Estimates from a network trained on simulations for materials that may not exist (not simulated directly):

When Eu5Mn2Bi3Te2As2 [C2/m] is calculated with ML-r2SCAN, the imaginary part of the dielectric constant due to interband transitions at 3 eV is 11.
When CrGaCo3Ni3 [P3m1] is calculated with ML-r2SCAN, the imaginary part of the dielectric constant due to interband transitions at 3 eV is 16.